A fitted model's guesses for real and hypothetical materials (not first-principles results).

ML-r2SCAN+rVV10 with HSE06 band edges run on Cd(10-10)–1L PdSe2 interface (remark: this method failed a lab check) finished: Schottky barrier height for electrons = 0.7 eV
ML-r2SCAN+rVV10 with HSE06 band edges run on VS2–1L TiS3 interface (remark: this method failed a lab check) finished: Schottky barrier height for electrons = 0.8 eV
ML-r2SCAN+rVV10 with HSE06 band edges run on Os(0001)–1L InSe interface (remark: this method failed a lab check) finished: Schottky barrier height for electrons = 0.7 eV
ML-r2SCAN+rVV10 with HSE06 band edges run on Ti(11-20)–1L InSe interface (remark: this method failed a lab check) finished: Schottky barrier height for electrons = 1.0 eV
ML-r2SCAN+rVV10 with HSE06 band edges run on monolayer SnSe on Os(10-10) (remark: this method failed a lab check) finished: Schottky barrier height for electrons = 0.6 eV
ML-r2SCAN+rVV10 with HSE06 band edges run on monolayer PbI2 on graphite (remark: this method failed a lab check) finished: Schottky barrier height for electrons = 0.2 eV
ML-r2SCAN+rVV10 with HSE06 band edges run on AuIn2(111)–1L PbI2 interface (remark: this method failed a lab check) finished: Schottky barrier height for electrons = -0.1 eV
ML-r2SCAN+rVV10 with HSE06 band edges run on CuZn(110)–1L GeSe interface (remark: this method failed a lab check) finished: Schottky barrier height for electrons = 1.0 eV
ML-r2SCAN+rVV10 with HSE06 band edges run on monolayer PdS2 on TaC(100) (remark: this method failed a lab check) finished: Schottky barrier height for electrons = 0.6 eV
ML-r2SCAN+rVV10 with HSE06 band edges run on monolayer Bi2Se3 on TaC(100) (remark: this method failed a lab check) finished: Schottky barrier height for electrons = -0.9 eV
ML-r2SCAN+rVV10 with HSE06 band edges run on WSi2(110)–1L PtSe2 interface (remark: this method failed a lab check) finished: Schottky barrier height for electrons = 0.9 eV
ML-r2SCAN+rVV10 with HSE06 band edges run on NiSi2(111)–1L PdS2 interface (remark: this method failed a lab check) finished: Schottky barrier height for electrons = 0.7 eV